Cs2MgPdS4 in C2/c | ML-r2SCAN+rVV10 | shear modulus: 9.9 GPa
Al2SiS in I-42d | ML-DFT (r2SCAN) | shear modulus: 37.9 GPa
LiGaSiO4 in Pc | ML-DFT (r2SCAN) | shear modulus: 40.6 GPa
Ca10Ti9H4O26 in Pm | ML-DFT (r2SCAN) | shear modulus: 75 GPa
Cu2F3 in P-1 | ML-r2SCAN+U | shear modulus: 14.8 GPa
TaRhB2 in Pnma | ML-DFT (r2SCAN) | shear modulus: 151 GPa
La8InBi5 in I-4 | ML-r2SCAN+rVV10 | shear modulus: 25.4 GPa
TaNb6Sb in Pm-3 | ML-DFT (r2SCAN) | shear modulus: 85 GPa
Cs2HgGeTe4 in Fddd | ML-r2SCAN+rVV10 | shear modulus: 5.6 GPa
CaBi2O4 in P42212 | ML-r2SCAN+U | shear modulus: 21.3 GPa
Mg3NbC3 in Cmcm | ML-DFT (r2SCAN) | shear modulus: 68 GPa
V2Ni6Pt2Au in C2/m | ML-DFT (r2SCAN) | shear modulus: 87 GPa
MgMn2Se4 in Fd-3m | ML-DFT (r2SCAN) | shear modulus: 14.9 GPa
ordered Ba0.5Sr1.5Si0.5Ge0.5S4 in P-1 | ML-r2SCAN+rVV10 | shear modulus: 21.2 GPa
Co6RhPt in Pmmm | ML-DFT (r2SCAN) | shear modulus: 92 GPa
Mg2Ag3 in Cmce | ML-DFT (r2SCAN) | shear modulus: 26.9 GPa